Estimates for ideal, clean interfaces

[surrogate r2SCAN+rVV10] AgCd2GaS4(110) covered by YH2(111) (remark: this method failed a lab check: work of separation): W_sep = 1.22 J/m²
[surrogate r2SCAN+rVV10] RbErS2(10-14) covered by Mo3B2(201) (remark: this method failed a lab check: work of separation): W_sep = 1.29 J/m²
[surrogate r2SCAN+rVV10] ε-GaSe(0001) covered by Na3As(10-10): W_sep = 0.25 J/m²
[surrogate r2SCAN+rVV10] Ta2C(01-11) covered by LaMg2(111): W_sep = 2.63 J/m²
[surrogate r2SCAN+rVV10] CaPtF6(01-12) covered by Ti3AlC(110) (remark: this method failed a lab check: work of separation): W_sep = 5.78 J/m²
[surrogate r2SCAN+rVV10] Ca3SnO(110) covered by NiF2(110): W_sep = 1.2 J/m²
[surrogate r2SCAN+rVV10] Rb2PtCl6(110) covered by Nb3S4(10-10) (remark: this method failed a lab check: work of separation): W_sep = 1.23 J/m²
[surrogate r2SCAN+rVV10] Hf(10-11) covered by AuSn(10-10): W_sep = 3.24 J/m²
[surrogate r2SCAN+rVV10] Bi2O2Te(103) covered by LaCuOSe(100): W_sep = 0.81 J/m²
[surrogate r2SCAN+rVV10] R-3m Bi4Se3(0001) on P-3m1 Nd2O3(01-11) (remark: this method failed a lab check: work of separation): W_sep = 0.51 J/m²
[surrogate r2SCAN+rVV10] Pd3S(110) covered by δ-NbN(100): W_sep = 1.88 J/m²
[surrogate r2SCAN+rVV10] P6/mmm NbAu2(11-20) on I41/amd TiO2(112) (remark: this method failed a lab check: work of separation): W_sep = 1.42 J/m²
[surrogate r2SCAN+rVV10] Im-3m K(110) on Pnnm NiSb2(101): W_sep = 1.09 J/m²
[surrogate r2SCAN+rVV10] AlInN2(110) [wurtzite (10-10)] covered by ZrS2(0001): W_sep = 0.58 J/m²
[surrogate r2SCAN+rVV10] Ta(110)/rhenium diboride-structured ReB2(10−10) interface (remark: this method has passed no lab check, and failed one on pairs that react): W_sep = 5.98 J/m²
[surrogate r2SCAN+rVV10] V3S(110) covered by Li(111): W_sep = 1.71 J/m²
[surrogate r2SCAN+rVV10] Si(110) covered by PbO(100): W_sep = 0.43 J/m²
[surrogate r2SCAN+rVV10] Sc(0001)/molybdenum disilicide-structured MoSi2(001) interface (remark: this method has passed no lab check, and failed one on pairs that react): W_sep = 3.9 J/m²
[surrogate r2SCAN+rVV10] Hf2Si(001) covered by ZrN(100): W_sep = 3.35 J/m²
[surrogate r2SCAN+rVV10] CoSi(110) covered by LaNi2(110): W_sep = 3.26 J/m²
[surrogate r2SCAN+rVV10] Pm-3m PrB6(111) on P4/nmm TaMoN(001): W_sep = 1.45 J/m²
[surrogate r2SCAN+rVV10] Sr2Nb2O7(010) covered by Mg2Si(111): W_sep = 1.02 J/m²
[surrogate r2SCAN+rVV10] Pm-3m Pd3Sn(111) on Fm-3m Al(111): W_sep = 3.32 J/m²
[surrogate r2SCAN+rVV10] SrTiO3(100) covered by BaZrO3(100): W_sep = 1.71 J/m²